Estimates from a network trained on simulations for real and hypothetical materials (not simulated directly):

Calculations on Ba4As2S (I-42d, No. 122) with ML-r²SCAN yield an estimated energy gap of 1.48 eV. With ML-r²SCAN, we obtain for a neutral O vacancy in CuRuO3 (R-3m) (O-rich) an E_form of 2.87 eV. Calculations on tungsten sulfoselenide(10-11) (P-6, No. 174) (from the bulk band edges) with ML-r²SCAN+rVV10 yield an ionization energy of 5.18 eV. Calculations on NiIrGe2(110) (Pmc21, No. 26) with an ML model of the study of adsorption in HSE06 (starting from r²SCAN's structures) yield an E_ads of CO (HSE06) of -1.59 eV. Calculations on FeSiTcNiB (I4/mmm) with ML-r²SCAN yield a ħω_p of 2.47 eV. Calculations on the ZrO2 (001) (tetragonal zirconia structure)/Cu3Au (111) interface with ML-r²SCAN+rVV10 with HSE06 band edges yield an n-type barrier height of 1.23 eV. Calculations on the SiGe (Ge fraction 0.28125)/Al0.25Ga0.75As0.125Sb0.875 interface, strained to InP (001) with ML-HSE06 + spin-orbit coupling (remark: this method failed a lab check) yield a conduction band discontinuity ΔEc (positive if higher in the second layer) of 0.89 eV. With ML-r²SCAN, we obtain for Sc2V4Zn3N3 (C2/c) a bulk modulus K of 155 GPa.